- VLaSr₂O₆ in P1: ML-r2SCAN shifted to the HSE06 gap n_∞ 2.06
- Ba₂MnV₂O₉H in P2₁: ML-r2SCAN+U magnetization 0.233 T
- Zn₇UO₁₆B₄ in Pnnm: ML-r2SCAN+U predicted band-gap energy (incl. SOC) 1.98 eV
- CrSrP₂O₇ in P2₁/c: ML-r2SCAN+U S-wave velocity V_S 3.23 km s⁻¹
- PtVSi₂ in Cmcm: ML-r2SCAN bulk modulus (K) 177 GPa
- K2RuO3 in P4/mbm, at 300 K: ML-r2SCAN 100 × τ_4ph⁻¹/τ_total⁻¹ for heat-carrying modes 19.8
- Sr₁₀H₁₂Cu₂Cl₁₀O₂ in P2₁/c: ML-r2SCAN+rVV10 S-wave velocity V_S 2.39 km s⁻¹
- Zn₂₃Ti₆As in Fm-3m: ML-r2SCAN reflectivity at the dip wavelength 48.1 %
- Ra3La8Gd2Rh6O32 in P4/mmm: ML-r2SCAN ⟨ω_ph⟩ 296 cm-1
- Nb3Mn4Sb in Im-3m: ML-PBEsol magnetization 0.118 T
- InN in P63mc, Fe on In's site: ML-r2SCAN, against HSE06's band edges deepest defect transition level, from the nearer of the VBM and CBM 0.197 eV
- PdAgScAl in P4mm: ML-r2SCAN C11 146 GPa
- C₁₇H₁₅BrOS in P2₁: ML-r2SCAN+rVV10 mean atomic volume 10.15 A^3/atom
- Sn₄Pd₃ScLa₂ in P-4m2: ML-r2SCAN cohesion energy calculated with SO coupling 4.49 eV per atom
- PdSrBr₂F₂ in P4mm: ML-HSE06 predicted band-gap energy (incl. SOC) 2.08 eV
- PtNpO3 in C2/m: ML-r2SCAN electronic dipole polarizability 12.0 Å³ per formula unit
- Bi₄GaIn₃Te₄O₂₄ in P-1: ML-r2SCAN zero-point energy (ZPE) 64.4 meV/atom
- WFeCs₃F₁₀ in P31m: ML-r2SCAN+U Curie-Weiss temperature θ_CW -23 K
- Ba6GeP in Pm-3: ML-r2SCAN visible transmittance T_vis at a film thickness of 10 nm 42.8 %
- Ir₂ZrFe in R3m: ML-r2SCAN mass per unit volume 14.0 g/cm3
- CaBF₅ in C2/c, T/K = 300: ML-r2SCAN κ_ph 1.97 W/(m·K)
- ZnPt₂NiSc₄ in R-3m: ML-r2SCAN visible transmittance T_vis at a film thickness of 10 nm 52.2 %
- Th₂FeN₃ in Immm: ML-r2SCAN lowest energy among non-FM spin configurations, referenced to FM -82 meV per magnetic atom
- GaHgCaSrO₅ in C2: ML-r2SCAN+U and HSE06 maximum longitudinal piezoelectric stress coefficient 0.44 C/m2